Estimates from a network trained on simulations for known or invented materials:

| Crystal | Space group | Method | Minimum plasma energy ħω_p [eV] |
|---|---|---|---|
| Mg3CdNi8As8 | C2/m | ML-r2SCAN meta-GGA | 2.9 |
| Co1 Ir1 Sb2 Se1 | C2 | ML-r²SCAN+rVV10 | 1.0 |
| Cd3TaS6 | R3 | ML-r2SCAN meta-GGA | 1.2 |
| MnPt2Te6 | C2/m | ML-r²SCAN+rVV10 | 1.8 |
| SrAu5In2 | Immm | ML-r2SCAN meta-GGA | 4.8 |
| Bi1 S7 Ta2 | P-1 | ML-r²SCAN+rVV10 | 0.4 |
| Co2 Hf3 Pd1 | P4/mmm | ML-r2SCAN meta-GGA | 2.6 |
| FePt5 | P-3m1 | ML-r2SCAN meta-GGA | 4.3 |